formula	functional	remark	ΔEf [eV/atom]
La–Al–Si–O glass (21.5 at.% La, 13.3 at.% Al, 4.3 at.% Si and 60.9 at.% O)	ML-r2SCAN	a learned potential made the glass	-3.4
amorphous Sb73Al16W11 oxide	ML-r2SCAN	a learned potential made the glass	-2.0
amorphous Si74Mg26 oxide	ML-r2SCAN	a learned potential made the glass	-2.9
SiAsTeSe glass (atomic ratio Si:As:Te:Se = 6:9:72:13)	ML-r²SCAN+D3	a learned potential made the glass	0.1
Si–Ta–Ti–O–N glass (19.8 at.% Si, 12.5 at.% Ta, 2.4 at.% Ti, 44.4 at.% O and 20.9 at.% N)	ML-r2SCAN	a learned potential made the glass	-2.2
Si–Sc–Al–O–N glass (21.6 at.% Si, 8.2 at.% Sc, 7.5 at.% Al, 54.5 at.% O and 8.2 at.% N)	ML-r2SCAN	a learned potential made the glass	-2.8
Si–Sr–Y–O–N glass (20.5 at.% Si, 11.9 at.% Sr, 10.2 at.% Y, 35.6 at.% O and 21.8 at.% N)	ML-r2SCAN	a learned potential made the glass	-2.5
SiTe glass (atomic ratio Si:Te = 52:48)	ML-r²SCAN+D3	a learned potential made the glass	0.0
GaGeSe glass (atomic ratio Ga:Ge:Se = 11:3:86)	ML-r²SCAN+D3	a learned potential made the glass	-0.1
Si–Y–Sc–O–N glass (21.1 at.% Si, 11.3 at.% Y, 5.3 at.% Sc, 53 at.% O and 9.4 at.% N)	ML-r2SCAN	a learned potential made the glass	-3.0
Si–Mg–O–N glass (35.6 at.% Si, 1.1 at.% Mg, 45.6 at.% O and 17.7 at.% N)	ML-r2SCAN	a learned potential made the glass	-2.3
GaSiSbSe glass (atomic ratio Ga:Si:Sb:Se = 12:10:7:71)	ML-r²SCAN+D3	a learned potential made the glass	-0.3
Mg–Si–Al–O glass (21 at.% Mg, 15.2 at.% Si, 4.9 at.% Al and 58.8 at.% O)	ML-r2SCAN	a learned potential made the glass	-3.0
AsSeS glass (atomic ratio As:Se:S = 13:72:15)	ML-r²SCAN+D3	a learned potential made the glass	0.1
amorphous Si11Ga16Se41S32	ML-r²SCAN+D3	a learned potential made the glass	-0.4
Si–Ta–Ti–O–N glass (12.6 at.% Si, 11.5 at.% Ta, 9.8 at.% Ti, 50.9 at.% O and 15.2 at.% N)	ML-r2SCAN	a learned potential made the glass	-2.4
Al–Si–Y–Sc–O glass (21.1 at.% Al, 8.1 at.% Si, 6.1 at.% Y, 3.1 at.% Sc and 61.6 at.% O)	ML-r2SCAN	a learned potential made the glass	-3.2
GaSiSeS glass (atomic ratio Ga:Si:Se:S = 8:6:60:26)	ML-r²SCAN+D3	a learned potential made the glass	-0.1
amorphous Si53Sb4Te43	ML-r²SCAN+D3	a learned potential made the glass	0.0
amorphous Ge20Sb14Ga8Se58	ML-r²SCAN+D3	a learned potential made the glass	-0.3
GaGeSeS glass (atomic ratio Ga:Ge:Se:S = 8:30:47:15)	ML-r²SCAN+D3	a learned potential made the glass	-0.3
amorphous Si88Ta12 oxide	ML-r2SCAN	a learned potential made the glass	-2.9
TeSe glass (atomic ratio Te:Se = 19:81)	ML-r²SCAN+D3	a learned potential made the glass	0.1
GeS3 glass	ML-r²SCAN+D3	a learned potential made the glass	-0.2